{"compound": "Al(111) [Fm-3m]/Y2Ti2O7(100) [Fd-3m]", "method": "ML-r2SCAN+rVV10 with HSE06 band edges", "remark": "this method failed a lab check", "Ec − EF at the interface [eV]": 0.50}